ML estimates (not simulated directly):

When tetragonal Ba10 Mg2 Pd1 Sr30 V7 (space group I4mm, tetragonal) is calculated with ML-DFT (r2SCAN), the least unscreened plasma energy over polarisations is 0.95 eV.

When monoclinic Ag2 S3 Se3 Sr2 Y2 (space group P2_1/m, monoclinic) is calculated with ML-r2SCAN+rVV10 shifted to the HSE06 gap, the efficiency of an ideal solar cell 0.5 μm thick by direct absorption is 10.2 %.

We ran ML-DFT (r2SCAN) on tetragonal Pt5 Te1 Zn1 (space group P4/mmm, tetragonal) and found that its unscreened plasma energy of free electrons is 2.50 eV.

We ran ML-DFT (r2SCAN) on orthorhombic Bi2 Mg3 O6 (space group Pnnm, orthorhombic) and found that its vibrational free energy (100 K) is 59.7 meV/atom.

When trigonal Co4 Ga1 Hf8 In10 V1 (space group P3m1, trigonal) is calculated with ML-DFT (r2SCAN), the mean sound speed is 2.67 km/s.

We ran ML-r2SCAN+rVV10 shifted to the HSE06 gap on triclinic H44 P36 (space group P-1, triclinic) and found that its refractive index at long wavelengths is 2.08.

We ran ML-r2SCAN+rVV10 and r2SCAN on triclinic Cu3 S5 Se4 Sn1 Ta1 Tm2 (space group P-1, triclinic) and found that its mean longitudinal polar phonon is 24.7 meV.

We ran ML-DFT (r2SCAN) on tetragonal P2 Ru2 Th1 (space group I4/mmm, tetragonal) and found that its Poisson ratio is 0.286.